Values estimated by a neural network for possibly hypothetical materials (not first-principles results).

[ML-r2SCAN+rVV10] amorphous Si76B24 oxynitride with 23% N (remark: a learned potential made the glass): density = 2.28 g/cm^3
[ML-r2SCAN+rVV10] non-crystalline La19.2Hf17.2B2.7O48.1N12.8 (remark: a learned potential made the glass): density = 7.45 g/cm^3
[ML-r2SCAN+rVV10] amorphous Te78Ti15La7 oxide (remark: a learned potential made the glass): density = 5.38 g/cm^3
[ML-r2SCAN+rVV10] amorphous S31Al9Se52Te8 (remark: a learned potential made the glass): density = 3.66 g/cm^3
[ML-r2SCAN+rVV10] non-crystalline tin indium germanium zinc oxide (Sn0.44In0.31Ge0.16Zn0.09O1.755) (remark: a learned potential made the glass): density = 6.31 g/cm^3
[ML-r2SCAN+rVV10] non-crystalline zinc silicon titanium oxide (Si/(Zn+Si+Ti) = 0.27, Ti/(Zn+Si+Ti) = 0.03) (remark: a learned potential made the glass): density = 4.45 g/cm^3
[ML-r2SCAN+rVV10] amorphous Sb81Zn19 oxide (remark: a learned potential made the glass): density = 5.84 g/cm^3
[ML-r2SCAN+rVV10] amorphous Ga92Zn5Sn3 oxide (remark: a learned potential made the glass): density = 5.32 g/cm^3